ML estimates for possibly hypothetical materials.

the interface between Ag (111) and Mo-terminated Mo2B (001) (CuAl2 structure) was studied in ML-r2SCAN+rVV10, where its film–substrate separation equals 2.41 Å.
Within ML-r²SCAN, Mn2Al5ZnAg4Au10 (P4/mmm, no. 123) is found to have a C66 of 35.2 GPa.
Within ML-r²SCAN, ZrGeAs2 (P4/nmm, no. 129) is found to have an imaginary dielectric function ε_2 (interband only) at 1.5 eV of 25.8.
Within ML-r²SCAN, Sc3TaSn2S2O15 (P-3, no. 147) is found to have a r2SCAN band gap before spin-orbit correction of 3.26 eV.
Within ML-r²SCAN, SmCu4Ag (F-43m, no. 216) is found to have an imaginary dielectric function ε_2 (interband only) at 2 eV of 20.8.
BaGeO4H2 (I-42d, no. 122) was studied in ML-r2SCAN shifted to the HSE06 gap, where its birefringence value (Δn) at λ = 589 nm equals 0.0213.
Within ML-r2SCAN+rVV10, ZrTeS (R3m) is found to have a ratio of absorption cross-section to particle volume for a small sphere suspended in water at wavelengths of 700 to 1350 nm of 2.66 μm²/μm³.
a-(Al2O3)0.613(GeO2)0.202(TiO2)0.118(Ta2O5)0.067 was studied in ML-r2SCAN+rVV10 (remark: a learned potential made the glass), where its average cation CN equals 4.79.
Within ML-r²SCAN, ScAl2Ga (Fm-3m, no. 225) is found to have a T_vis of a 10 nm film of 10.9 %.
GeB4O8 (Pnma) was studied in ML-HSE, where its mean atomic volume equals 8.42 A^3/atom.
potassium manganese fluoride (Pm-3m, no. 221) was studied in ML-r2SCAN+U, where its C11 equals 140 GPa.
Within ML-r2SCAN+rVV10, RbAcSeS (P1, no. 1) is found to have a predicted E_g^dir of 3.02 eV.
The (0001) surface of Bi4Ga2S9 (P-3c1) was studied in ML-r2SCAN+rVV10, where its directionally averaged tensile surface stress equals 0.51 N/m.
Rb5I4Br (Immm) was studied in ML-r2SCAN+rVV10, where its crystal binding energy relative to isolated atoms equals 2.90 eV per atom.
Within ML-r2SCAN+rVV10, Sr3O2(SeO4) (Cmcm, no. 63) is found to have an electron effective mass along the c axis of 0.56 m₀.
Within ML-r2SCAN+rVV10, MnAs2 (P21/c, no. 14) is found to have an imaginary dielectric function ε_2 (interband only) at 1.5 eV of 21.0.